Values estimated by a neural network for materials that may not exist:

When a film of tetragonal NbGa$_{3}$(101) on tetragonal Bi$_{2}$O$_{2}$Se(101) is calculated with ML-r2SCAN+rVV10 (remark: this method failed a lab check), the ideal work of separation is 1.4 J/m^2. When Pbcn CaB2O4(101) on Fm-3m BaTe(100) is calculated with ML-r2SCAN+rVV10 (remark: this method failed a lab check), the ideal work of separation is 0.5 J/m^2. When Pm-3m NiAl(110) on P41212 TlAs4(100) is calculated with ML-r2SCAN+rVV10 (remark: this method failed a lab check), the ideal work of separation is 1.2 J/m^2. When a film of trigonal MgCl$_{2}$(0001) on cubic Cu(110) is calculated with ML-r2SCAN+rVV10 (remark: this method failed a lab check), the ideal work of separation is 0.4 J/m^2. When F-43m ZnS(110) on P63/mmc Hf2S(0001) is calculated with ML-r2SCAN+rVV10 (remark: this method failed a lab check), the ideal work of separation is 2.8 J/m^2. When a film of tetragonal Pb$_{2}$ZrTiO$_{6}$(100) [perovskite (110)] on monoclinic Ta$_{2}$O$_{5}$(110) is calculated with ML-r2SCAN+rVV10 (remark: this method failed a lab check), the ideal work of separation is 1.7 J/m^2. We ran ML-r2SCAN+rVV10 on a film of cubic ScNiSb(110) on orthorhombic MgTe$_{2}$O$_{5}$(001) (remark: this method failed a lab check) and found that its ideal work of separation is 1.4 J/m^2. When P-3m1 La2O3(0001) on R3m MoS2(0001) is calculated with ML-r2SCAN+rVV10 (remark: this method failed a lab check), the ideal work of separation is 0.4 J/m^2. When a film of orthorhombic Sb$_{2}$Se$_{3}$(101) on tetragonal Ca$_{3}$BN$_{3}$(110) is calculated with ML-r2SCAN+rVV10 (remark: this method failed a lab check), the ideal work of separation is 0.7 J/m^2. When a film of tetragonal SnO$_{2}$(110) on cubic Cu(111), coincidence cell 4 is calculated with ML-r2SCAN+rVV10 (remark: this method failed a lab check), the ideal work of separation is 1.8 J/m^2. When a film of orthorhombic Ca$_{2}$SiO$_{4}$(100) on cubic PbTiO$_{3}$(100) is calculated with ML-r2SCAN+rVV10 (remark: this method failed a lab check), the ideal work of separation is 1.6 J/m^2. When a film of SiO$_{2}$(001) [I-42d] on orthorhombic Ca$_{2}$Si(100) is calculated with ML-r2SCAN+rVV10 (remark: this method failed a lab check), the ideal work of separation is 2.4 J/m^2. We ran ML-r2SCAN+rVV10 on R-3m LiCoO2(10-14) on Pm-3m ScF3(100), fit 3 (remark: this method failed a lab check) and found that its ideal work of separation is 0.9 J/m^2. We ran ML-r2SCAN+rVV10 on F-43m InAs(110) on P63/mmc BN(0001), fit 2 (remark: this method failed a lab check) and found that its ideal work of separation is 0.2 J/m^2. We ran ML-r2SCAN+rVV10 on a film of orthorhombic MoO$_{3}$(100) on cubic FeSi(110) (remark: this method failed a lab check) and found that its ideal work of separation is 1.4 J/m^2. When Pnnm RuAs2(001) on Pm-3n Mo3Ge(100) is calculated with ML-r2SCAN+rVV10 (remark: this method failed a lab check), the ideal work of separation is 3.7 J/m^2. We ran ML-r2SCAN+rVV10 on a film of tetragonal TiAlN$_{2}$(001) [rock salt (100)] on monoclinic ZrS$_{3}$(001) (remark: this method failed a lab check) and found that its ideal work of separation is 1.6 J/m^2. We ran ML-r2SCAN+rVV10 on a film of cubic TmTl(110) on rhombohedral KLaO$_{2}$(10-14) (remark: this method failed a lab check) and found that its ideal work of separation is 1.2 J/m^2. When a film of cubic SrTiO$_{3}$(100) on tetragonal HgI$_{2}$(001) is calculated with ML-r2SCAN+rVV10 (remark: this method failed a lab check), the ideal work of separation is 0.3 J/m^2. When a film of hexagonal Ti$_{2}$AlN(0001) on orthorhombic CrB(010) is calculated with ML-r2SCAN+rVV10 (remark: this method failed a lab check), the ideal work of separation is 5.9 J/m^2. We ran ML-r2SCAN+rVV10 on a film of cubic GaAs(100) on cubic C(110) (remark: this method failed a lab check) and found that its ideal work of separation is 2.9 J/m^2. When a film of cubic ZrN(100) on cubic HfC(100), coincidence cell 2 is calculated with ML-r2SCAN+rVV10 (remark: this method failed a lab check), the ideal work of separation is 2.4 J/m^2. When a film of orthorhombic CuSbS$_{2}$(001) on orthorhombic Sb$_{2}$S$_{3}$(100) is calculated with ML-r2SCAN+rVV10 (remark: this method failed a lab check), the ideal work of separation is 0.3 J/m^2. We ran ML-r2SCAN+rVV10 on a film of tetragonal Ga$_{2}$AsP(100) [zincblende (110)] on orthorhombic OsSb$_{2}$(010) (remark: this method failed a lab check) and found that its ideal work of separation is 1.1 J/m^2. We ran ML-r2SCAN+rVV10 on a film of rhombohedral LaCuO$_{3}$(11-20) on cubic RbAu(110) (remark: this method failed a lab check) and found that its ideal work of separation is 1.4 J/m^2. We ran ML-r2SCAN+rVV10 on a film of hexagonal NiSb(10-10) on W(110) [Im-3m] (remark: this method failed a lab check) and found that its ideal work of separation is 2.9 J/m^2. We ran ML-r2SCAN+rVV10 on a film of tetragonal FePt(001) on cubic CdSe(110) (remark: this method failed a lab check) and found that its ideal work of separation is 1.8 J/m^2. When a film of TiSi$_{2}$(001) [Fddd] on cubic KZnF$_{3}$(100) is calculated with ML-r2SCAN+rVV10 (remark: this method failed a lab check), the ideal work of separation is 1.3 J/m^2. We ran ML-r2SCAN+rVV10 on a film of tetragonal Nb$_{3}$Si$_{2}$(100) on hexagonal MoS$_{2}$(0001) (remark: this method failed a lab check) and found that its ideal work of separation is 1.5 J/m^2. When a film of monoclinic In$_{6}$S$_{7}$(001) on rhombohedral Al$_{2}$O$_{3}$(01-12), coincidence cell 4 is calculated with ML-r2SCAN+rVV10 (remark: this method failed a lab check), the ideal work of separation is 0.7 J/m^2. When a film of orthorhombic BaI$_{2}$(100) on tetragonal BaTiO$_{3}$(100) is calculated with ML-r2SCAN+rVV10 (remark: this method failed a lab check), the ideal work of separation is 0.5 J/m^2. We ran ML-r2SCAN+rVV10 on a film of tetragonal HfH$_{2}$(101) on cubic TaN(100) (remark: this method failed a lab check) and found that its ideal work of separation is 2.6 J/m^2.